Neural-network predictions for possibly hypothetical materials:

Hf₃Mg₄Ni₂O₁₂ (Pmm2); ML-HSE06; estimated energy gap 4.4 eV
ClPTh (P3m1); ML-HSE06; estimated energy gap 2.0 eV
Lu₂N₃Sc (C2/m); ML-HSE06; estimated energy gap 1.0 eV
Hf₂Mg₂S (R3̄m); ML-HSE06; estimated energy gap 0.0 eV
Ca₃Li₄N₆Si₂ (C2/m); an ML model of an optimally tuned hybrid; estimated energy gap 4.5 eV
BiCa₂O₆V (Cmc2₁); ML-GW (G0W0@r²SCAN); estimated energy gap 5.1 eV
La4SnBiO (Cmcm); ML-HSE06; estimated energy gap 0.0 eV
C₁₅H₁₈ClNO (P2₁); ML-HSE06; estimated energy gap 4.7 eV
ZrTi4GeN8 (P-3m1); ML-GW (G0W0@r²SCAN); estimated energy gap 0.8 eV
AgBa₂Er₂LiSe₆ (P1̄); ML-DD-RSH-CAM with spin-orbit coupling (remark: 4f levels left out); estimated energy gap 2.5 eV
O₈PbSr₃Zr₂ (P1); ML-DD-RSH-CAM with spin-orbit coupling; estimated energy gap 4.8 eV
Ru2O3 (Pbcn); ML-DD-r²SCANH with spin-orbit coupling; estimated energy gap 1.0 eV